Estimates for ideal, clean interfaces

Calculations on P63/mcm Ti5Si3(10-10) on Pm-3m YPd3(111) with ML-predicted r2SCAN+rVV10 yield an interface separation energy of 3.5 J/m^2.
Calculations on a face-centered cubic Ni (100)/orthorhombic V6Si5 (010) junction with ML-predicted r2SCAN+rVV10 yield an interface separation energy of 5.1 J/m^2.
With ML-predicted r2SCAN+rVV10, we obtain for a body-centered cubic Na (110)/orthorhombic Ir3Si4 (100) junction an interface separation energy of 1.5 J/m^2.
Calculations on Na2O (111) (antifluorite type) covered by Sb (0001) with ML-predicted r2SCAN+rVV10 (remark: this method failed a lab check: a work of adhesion's change between two substrates) yield a work of interfacial separation per unit area of 0.3 J/m^2.
With ML-predicted r2SCAN+rVV10, we obtain for a face-centered cubic Au (110)/cubic BP (110) junction (remark: this method failed a lab check: work of separation) an interface separation energy of 1.8 J/m^2.
With ML-predicted r2SCAN+rVV10, we obtain for an orthorhombic PtSi (100)/α-Ti2Se (110) junction an interface separation energy of 3.5 J/m^2.
Calculations on a tetragonal ZrS (001)/cubic MgAu (100) junction with ML-predicted r2SCAN+rVV10 yield an interface separation energy of 1 J/m^2.
With ML-predicted r2SCAN+rVV10, we obtain for a tetragonal WB (001)/monoclinic CuNbO3 (110) junction (remark: this method failed a lab check: work of separation) an interface separation energy of 1.5 J/m^2.
Calculations on Pm-3m Ca3PN(110) on C2/m Gd3BiO3(100) with ML-predicted r2SCAN+rVV10 yield an interface separation energy of 1.1 J/m^2.
With ML-predicted r2SCAN+rVV10, we obtain for a cubic antiperovskite K3OI (100)/tetragonal Sr2TiO4 (001) junction an interface separation energy of 1 J/m^2.
With ML-predicted r2SCAN+rVV10, we obtain for a hcp Er (0001)/tetragonal FeNi (100) junction an interface separation energy of 3.9 J/m^2.
With ML-predicted r2SCAN+rVV10, we obtain for an orthorhombic BaZnF4 (010)/orthorhombic Sc2Te3 (001) junction an interface separation energy of 0.7 J/m^2.
With ML-predicted r2SCAN+rVV10, we obtain for a cubic LaTe (100)/cubic MgPd (110) junction an interface separation energy of 1.4 J/m^2.
With ML-predicted r2SCAN+rVV10, we obtain for a face-centered cubic Ag (100)/L12 Ni3Si (100) junction an interface separation energy of 3 J/m^2.
Calculations on P42/mnm RuO2(110) on Pm-3m HfRu(100) with ML-predicted r2SCAN+rVV10 yield an interface separation energy of 6.7 J/m^2.
Calculations on Pm-3m VRh3(100) on Ibam SiSe2(010) with ML-predicted r2SCAN+rVV10 (remark: this method failed a lab check: work of separation) yield an interface separation energy of 2.5 J/m^2.
With ML-predicted r2SCAN+rVV10, we obtain for I4/mcm Nb5Ge3(110) on Fm-3m Pb(100) an interface separation energy of 2.1 J/m^2.
Calculations on MgB-ended MgB2 (10−14) (aluminium diboride type) covered by Sc (0001) with ML-predicted r2SCAN+rVV10 (remark: this method has passed no lab check, and failed one on pairs that react) yield a work of interfacial separation per unit area of 3.2 J/m^2.
With ML-predicted r2SCAN+rVV10, we obtain for an orthorhombic CaTi2O4 (010)/D8m W5Si3 (100) junction an interface separation energy of 2 J/m^2.
With ML-predicted r2SCAN+rVV10, we obtain for an orthorhombic SnS (100)/tetragonal Ag2BaGeS4 (100) junction an interface separation energy of 0.3 J/m^2.
With ML-predicted r2SCAN+rVV10, we obtain for I4/mcm Ta2Si(112) on Pm-3m YZn(110) an interface separation energy of 3.2 J/m^2.
Calculations on Fm-3m YSb(100) on R-3c Fe2O3(0001) with ML-predicted r2SCAN+rVV10 (remark: this method failed a lab check: work of separation) yield an interface separation energy of 2.1 J/m^2.
With ML-predicted r2SCAN+rVV10, we obtain for Immm CsS(101) on P4/nmm LaOF(101) an interface separation energy of 0.3 J/m^2.
With ML-predicted r2SCAN+rVV10, we obtain for a fcc Cu (110)/tetragonal BaTe2 (100) junction (remark: this method failed a lab check: work of separation) an interface separation energy of 1.3 J/m^2.